Values estimated by a neural network for materials that may not exist

According to ML-r²SCAN with HSE06 band edges, a substitutional F impurity at the O site in tetragonal La2O2Te (No. 139) (in the growth that favours it most) (remark: further charges may be stable) has a formation energy with Fermi level in mid gap of -0.76 eV. According to ML-r²SCAN with HSE06 band edges, a S vacancy in orthorhombic In3RhS6 (No. 43) (in the growth that favours it most) (remark: further charges may be stable) has a formation energy with Fermi level in mid gap of 1.09 eV.